# Properties predicted by machine learning for possibly hypothetical materials (not first-principles results)

1. Cs2LiHf6Ti5Te16 [P21/m], (010) surface: an ML model of the study of adsorption in HSE06+D4 (starting from r2SCAN's structures) ΔE$_{ads}$(CO) at the HSE06-D4 level -1.2 eV